ML estimates (not simulated directly)

Compound  Theory  Remark  Electron barrier from the first layer into the second [eV]
junction between AlAs0.8125P0.1875 and Al0.625Ga0.375As0.3125Sb0.6875, pseudomorphic on GaSb(001)  ML-HSE06 + spin-orbit coupling  this method failed a lab check  0.6
junction between InAs0.75P0.25 and MgSe, pseudomorphic on InP(001)  ML-HSE06 + spin-orbit coupling  this method failed a lab check  1.1
junction between In0.9375Ga0.0625As0.9375Sb0.0625 and GaAs0.875Sb0.125, pseudomorphic on AlAs0.25Sb0.75(110)  ML-HSE06 + spin-orbit coupling  this method failed a lab check  0.0
junction between InAs0.4375P0.5625 and In0.875Al0.125As0.6875P0.3125, pseudomorphic on InP(110)  ML-HSE06 + spin-orbit coupling  this method failed a lab check  0.1
junction between GaSb and In0.375Al0.625Sb, pseudomorphic on GaSb(001)  ML-HSE06 + spin-orbit coupling  this method failed a lab check  0.4
In0.375Al0.4375Ga0.1875As0.5625Sb0.4375/InAs on GaSb(001)  ML-HSE06 + spin-orbit coupling  this method failed a lab check  -0.8
In0.4375Al0.3125Ga0.25P/Al0.875Ga0.125As0.9375P0.0625 on In0.25Ga0.75P(001)  ML-HSE06 + spin-orbit coupling  this method failed a lab check  -0.1
AlAs0.6875Sb0.3125/GaP on GaAs(001)  ML-HSE06 + spin-orbit coupling  this method failed a lab check  0.0
junction between GaP0.125Sb0.875 and In0.1875Ga0.8125As, pseudomorphic on InP(001)  ML-HSE06 + spin-orbit coupling  this method failed a lab check  -0.7
ZnTe/Zn0.5625Mg0.4375Se0.8125Te0.1875 on In0.96Ga0.04P(001)  ML-HSE06 + spin-orbit coupling  this method failed a lab check  -0.7
junction between InAs and In0.8125Ga0.1875As0.125P0.875, pseudomorphic on In0.625Al0.375As(001)  ML-HSE06 + spin-orbit coupling  this method failed a lab check  0.5
junction between Al0.5Ga0.5As and In0.125Ga0.875As0.5625P0.4375, pseudomorphic on GaAs(001)  ML-HSE06 + spin-orbit coupling  this method failed a lab check  -0.3
AlSb/Al0.4375Ga0.5625Sb on InP(001)  ML-HSE06 + spin-orbit coupling  this method failed a lab check  0.1
junction between In0.125Al0.875As0.5P0.5 and GaAs0.375P0.625, pseudomorphic on GaAs(001)  ML-HSE06 + spin-orbit coupling  this method failed a lab check  0.2
In0.4375Ga0.5625As0.6875Sb0.3125/In0.625Al0.1875Ga0.1875As on GaSb(001)  ML-HSE06 + spin-orbit coupling  this method failed a lab check  0.0
junction between Zn0.25Cd0.75S0.3125Te0.6875 and CdSe0.5Te0.5, pseudomorphic on CdSe0.6875Te0.3125(001)  ML-HSE06 + spin-orbit coupling  this method failed a lab check  -0.2
In0.5Al0.1875Ga0.3125As/GaAs0.6875Sb0.3125 on GaAs(001)  ML-HSE06 + spin-orbit coupling  this method failed a lab check  0.3
junction between GaAs0.6875Sb0.3125 and AlAs0.0625P0.9375, pseudomorphic on ZnS(001)  ML-HSE06 + spin-orbit coupling  this method failed a lab check  -0.4
junction between In0.4375Ga0.5625As0.4375Sb0.5625 and In0.5Al0.0625Ga0.4375Sb, pseudomorphic on GaSb(001)  ML-HSE06 + spin-orbit coupling  this method failed a lab check  0.4
In0.375Ga0.625As/In0.25Al0.375Ga0.375As0.375P0.625 on AlP(001)  ML-HSE06 + spin-orbit coupling  this method failed a lab check  0.3
junction between GaP and In0.375Al0.1875Ga0.4375As0.5P0.5, pseudomorphic on Al0.125Ga0.875P(001)  ML-HSE06 + spin-orbit coupling  this method failed a lab check  -0.2
In0.3125Al0.6875Sb/GaSb on GaSb(001)  ML-HSE06 + spin-orbit coupling  this method failed a lab check  -0.4
In0.625Ga0.375P0.875Sb0.125/GaAs0.6875P0.3125 on InP(001)  ML-HSE06 + spin-orbit coupling  this method failed a lab check  0.0
junction between InP and Al0.9375Ga0.0625Sb, pseudomorphic on GaSb(001)  ML-HSE06 + spin-orbit coupling  this method failed a lab check  1.0